Task: estimate the ML-r²SCAN result for the (101) surface plane of Ba2CeThN4 (space group P2/m).
Answer: surface energy 0.6 J/m²

Task: estimate the ML-r²SCAN result for Cs2Zn2ZrSe4S (space group C2/m).
Answer: bulk modulus 29 GPa

Q: What does ML-r2SCAN+rVV10 give for single-layer PtTe2 in contact with TaS2?
A: The unrelaxed work of separation is 0.4 J/m².

Task: estimate the ML-r2SCAN+rVV10 result for Sr6Ca3Ga6Te2Rh4 (space group R3m).
Answer: plasma frequency 2.4 eV

Task: estimate the ML-r2SCAN+rVV10 result for Ba2OTe(001) [P4/nmm] on a Bi2O2Te(101) [I4/mmm] substrate (remark: this method failed a lab check).
Answer: work of separation 0.5 J/m²

Task: estimate the ML-r2SCAN+rVV10 with HSE06 band edges result for the ZrMo2(110) [Fd-3m]/Zn3P2(100) [P4_2/nmc] interface (remark: this method failed a lab check).
Answer: electron barrier 0.8 eV

Task: estimate the ML-r2SCAN with HSE06 band edges result for interstitial Ge in Gd2GeO4 (space group Pnma) (in the growth that favours it most) (remark: further charges may be stable).
Answer: formation energy with Fermi level in mid gap 2.8 eV

Task: estimate the ML-r2SCAN+rVV10 result for amorphous silicon lanthanum strontium oxide (La/(Si+La+Sr) = 0.18, Sr/(Si+La+Sr) = 0.05) (remark: a learned potential made the glass).
Answer: density 3.2 g/cm³

Task: estimate the ML-r2SCAN, from the Fermi surface result for ZnAl5Si (space group R3m).
Answer: mean plasma frequency 9.5 eV

Q: What does ML-r2SCAN+U give for Ba9Zn8Fe3Sb4O27 (space group P1)?
A: The predicted band gap is 1.7 eV.

Task: estimate the ML-r2SCAN+rVV10 with HSE06 band edges result for the LaCuO2(01-12) [R-3m]/MgI2(0001) [P-3m1] interface.
Answer: valence offset (film less substrate) 1.6 eV

Task: estimate the ML-r2SCAN+rVV10 result for the (110) surface plane of Cs2CaGeTe4 (space group C2).
Answer: surface energy 0.2 J/m²

Task: estimate the ML-HSE06 result for CaBeAsF (space group P4/nmm).
Answer: predicted band gap 2.0 eV

Q: What does ML-HSE06 give for HfTi2O6 (space group P2_1/c)?
A: The predicted band gap is 4.3 eV.

Q: What does ML-r²SCAN give for Hf30Ga3Cu22Ir7 (space group C2/m)?
A: The plasma frequency is 2.0 eV.

Q: What does an ML model of the study of adsorption in HSE06+D4 (starting from r2SCAN's structures) give for the (100) surface plane of Tb5Ni2In4 (space group Pbam)?
A: The adsorption energy of H by HSE06+D4 is -1.1 eV.

Q: What does ML-r2SCAN+rVV10 give for the (0001) surface plane of NaSc2PS2 (space group R-3m) (from the bulk band edges)?
A: The ionization potential is 1.9 eV.

Q: What does ML-r²SCAN give for a Nb3Pt gate electrode on ZrO2, with 7 interfacial O atoms per nm² (remark: a learned potential made the glass; this method failed a lab check)?
A: The effective work function is 4.2 eV.

Q: What does ML-HSE06 give for V7S12 (space group Pm-3n)?
A: The predicted band gap is 0.0 eV.

Task: estimate the ML-r2SCAN+U+rVV10 result for elpasolite Cs2NaUCl6.
Answer: mean electron mass 1.9 electron masses

Q: What does ML-PBEsol give for ZrTiTa4 (space group P63mc)?
A: The predicted band gap is 0.0 eV.

Q: What does ML-r2SCAN+rVV10 give for the (331) surface plane of Er2MgSe4 spinel (from the bulk band edges) (remark: 4f levels left out)?
A: The ionization potential is 5.9 eV.

Q: What does ML-r2SCAN+rVV10 give for Fm-3m ScS(100) on F-43m InAs(110) (remark: this method failed a lab check)?
A: The work of separation is 0.8 J/m².

Task: estimate the ML-DD-RSH-CAM result for a Nb vacancy (VNb) in Sr3Nb6Si4O26 (space group P-62m) (remark: further charges may be stable).
Answer: transition level above valence band (0/-1) 2.8 eV